According to ML-r2SCAN+rVV10 with HSE06 band edges, Ni(001) on InTaO4(010) has an n-SBH of 1.78 eV.
At the ML-r2SCAN+rVV10 with HSE06 band edges level, RuAl(110) on β-gallia-structured Al2O3(100) shows an n-SBH of 2.72 eV.